{"compound": "Ru2Ga9", "space_group": "Pc", "method": "ML-r2SCAN", "interband imaginary permittivity ε″ at 3 eV": 25.0}
{"compound": "BaC7N10", "space_group": "Pc", "method": "ML-HSE06", "ρ_calc [g/cm3]": 2.04}